CaEu(OH)2Cl2 (#156) / ML-r2SCANh / static dielectric constant 8.1
TiN on Si(111), with segregated Sb / ML-DFT (r2SCAN) / interface energy 1.67 J/m²
amorphous tin germanium oxide (Ge/(Sn+Ge) = 0.36) / ML-r2SCAN+rVV10 (remark: a learned potential made the glass) / Young's modulus 101 GPa
CdRuO3(201) slab (#62) / ML-DFT (r2SCAN) / work function 4.81 eV
SbC2N3 (#8), carriers: holes / ML-HSE06 with spin-orbit coupling where it matters, averaged at 300 K, over all directions / mean hole mass in HSE06 0.91 mₑ
Al impurity in Ru at T = 450 K / ML-DFT (r2SCAN) / free energy of segregation to grain boundaries -0.37 eV
Nb3Pt/amorphous ZrO2 stack, interfacial oxygen 7 nm⁻² / ML-DFT (r2SCAN) (remark: a learned potential made the glass; this method failed a lab check) / effective work function 4.16 eV
Cu2PuO2(PO4)2 (#12) / ML-DFT (r2SCAN) / hole mass 4.7 m_e
Na2MgPb(111) slab (#63) / ML-DFT (r2SCAN) / work function 3.01 eV
amorphous Si82Y18 oxynitride with 70% N / ML-r2SCAN+rVV10 (remark: a learned potential made the glass) / density 3.41 g/cm³
Li3HoAl2NbO7 (#7) / ML-DFT (r2SCAN) / bulk modulus 140 GPa
CdHf/amorphous SiO2 stack / ML-DFT (r2SCAN) (remark: a learned potential made the glass; this method failed a lab check) / effective work function 3.70 eV
Ca2Ho2Al3Tl4Cu7(011) slab (#2) / ML-DFT (r2SCAN) / surface energy 0.96 J/m²
GeTe(11-20) (R3m)/InGaN2(100) (Pmc2_1) [wurtzite (11-20)] interface / ML-r2SCAN+rVV10 with HSE06 band edges / valence offset (film less substrate) 1.65 eV
TiBe6Si2W2N12 (#62) / ML-DFT (r2SCAN) (remark: without LO-TO splitting) / highest zone-center phonon frequency 1052 cm⁻¹
a-MgAlOx (Mg:Al = 60:40) / ML-DFT (r2SCAN) (remark: a learned potential made the glass) / static dielectric constant 9.3
Sr3Ca2LuScSn5O18 (P21/m), (100) surface / ML-DFT (r2SCAN) / ionization potential 5.29 eV
MgIn3Ga8BP14 (#1) / ML-DD-RSH-CAM with spin-orbit coupling / estimated band gap 1.77 eV
Ba3GeF10 (#63) / ML-DFT (r2SCAN) / hole mass 10.7 m_e
ZnTe/Hg0.5Mg0.5Se on ZnTe(001) / ML-HSE06+SOC (remark: this method failed a lab check) / electron barrier from the first layer into the second -1.39 eV
BaPr2TiO5 (#71) / ML-r2SCAN+U / bulk modulus 129 GPa
V3Ir on 6H-SiC(0001) / ML-DFT (r2SCAN) / interface energy 2.08 J/m²
InAs/Cd0.5625Zn0.4375Se heterojunction on a (110) GaAs substrate / ML-HSE06+SOC (remark: this method failed a lab check) / hole barrier from the first layer into the second 1.07 eV
ordered Mg0.5Cd0.5SnAs2 (#82), Al substitutional on Sn / ML-hybrid DFT (HSE06) (remark: further charges may be stable) / transition level above valence band (0/-1) 0.02 eV